Estimates only: a machine-learned model predicted what each named method would give, and no value below is a calculation or measurement. Some random noise has been added.

For a complex of one vacancy and two As on adjoining lattice sites in Si (Fd-3m) with a single Cr interstitial attached, the attachment energy (one extra neutral interstitial joining a neutral cluster, positive if bound) expected from ML-predicted HSE06 is about 2.2 eV.
For interstitial Cr trapped by a cluster of three B substituted next to a vacancy in Si (Fd-3m), we find the ML-predicted HSE06 capture energy (drop in energy on adding one neutral interstitial to the neutral cluster) to be 3.35 eV.
ML-predicted HSE06 | a single Pt atom replacing Si as a nearest neighbour of one Cl atom in place of a host Si atom in silicon | neutral complex binding energy | 1.9 eV
According to ML-predicted HSE06, the defect-pair binding energy for C at a site normally held by Ge with Nb on a host lattice site as its nearest neighbour in Ge (Fd-3m) (remark: all defects neutral) equals 1.7 eV.
For the interstitial trapping energy (energy before capture minus energy after, neutral charge states throughout) of one Cr atom in an interstitial position held at the vacancy-dopant cluster P2V in Si (Fd-3m), ML-predicted HSE06 yields about 2.8 eV.
ML-predicted HSE06 puts the interstitial detachment energy (cost of moving the added interstitial far from the cluster, all species neutral) for a single N interstitial trapped by a single Te2V defect in Ge at 2.07 eV.
The ML-predicted HSE06 neutral-pair binding energy for one Mg atom in place of a host Ge atom immediately neighbouring Cl at an interstitial site in Ge (Fd-3m) is about 1.55 eV.
The value we adopt for the ML-predicted HSE06 interstitial trapping energy of the defect in silicon made by adding interstitial Cl to a complex of one vacancy and one Bi on adjoining lattice sites (remark: all defects neutral) is 3.4 eV.
The interstitial detachment energy (cost of moving the added interstitial far from the cluster, all species neutral) for a dopant-vacancy complex of composition Ge2V in Si after capturing the C interstitial, according to ML-predicted HSE06, is 5.5 eV.
For a defect pair in SiGe (F-43m) with the Mn-on-Si substitution next to Ag at a site normally held by Ge (remark: all defects neutral), the ML-predicted HSE06 pairwise binding energy is about 0.4 eV.
The ML-predicted HSE06 data give the attachment energy (one extra neutral interstitial joining a neutral cluster, positive if bound) for a vacancy decorated with one Sb on adjacent substitutional sites in silicon after capturing the H interstitial as 2.3 eV.
Based on ML-predicted HSE06, the pair binding energy (neutral charge states, negative if unbound) for O occupying one Si site immediately neighbouring one F atom in an interstitial position in SiGe, ordered as zinc blende (the real alloy is random) is estimated at 1.85 eV.
ML-predicted HSE06 predicts the binding energy of the added interstitial for the GaV complex in Ge after capturing B at an interstitial site (remark: all defects neutral) to be 6.00 eV.
For the attachment energy (one extra neutral interstitial joining a neutral cluster, positive if bound) of a single Zn interstitial bound to a dopant-vacancy complex of composition B3V in germanium, ML-predicted HSE06 yields about 4.54 eV.
